| Formula | Symmetry | Case | Method | Result |
|---|---|---|---|---|
| La2In4Ge3Ir2 | No. 51 | - | ML-DFT (r2SCAN) | maximum Drude plasma frequency 3.04 eV |
| ZnAl2TeSe3 | No. 1 | - | ML-r2SCAN+rVV10 | mh* (DOS) 1.83 m0 |
| Al4Co6B15 | No. 191 | - | ML-DFT (r2SCAN) | speed of longitudinal sound waves 9.36 km/s |
| Hf3Cu3SnPt8 | No. 13 | - | ML-DFT (r2SCAN) | absolute DOS spin polarization at EF 3.6 % |
| Cs5Pr4Si4O16F | No. 82 | at a temperature of 300 K | ML-DFT (r2SCAN) | constant-volume heat capacity 1.94 MJ/(m³ K) |
| V4CrFe3 | No. 97 | - | ML-DFT (r2SCAN) | fractional change in magnetic moment per fractional change in volume 2.69 |
| SrAg3Ga | No. 8 | - | ML-DFT (r2SCAN) | C12 44 GPa |
| La2SiO4Se | No. 57 | - | ML-DFT (r2SCAN) | widest phononic band gap 259 cm^-1 |